Estimates, from a fitted model

For each compound: ML-estimated E_g [eV]; ML-estimated formation enthalpy [eV/atom]; ML-estimated shear modulus μ [GPa]; ML-estimated T_m [K]; ML-estimated incompressibility [GPa]
FeCl3O9 | 3.0 -0.30 13.2 443 22.8
CdRb2Ge3Se8 | 2.2 -0.70 10.8 889 19.3
IrGdBa2O6 | 0.9 -2.61 62 2236 147
Ba2GaOsO6 | 1.3 -2.34 68 1838 149
Ti3Lu2K2O10 | 3.3 -3.30 75 1845 139
Cd0.94Mn0.06Sm2Se4 | 1.9 -1.68 20.1 1591 62
Ba2SiS2Se2 | 3.4 -1.83 17.6 1493 34.7
TlGaTe1.4Se0.6 [I4/mcm] | 1.0 -0.48 15.1 1034 24.3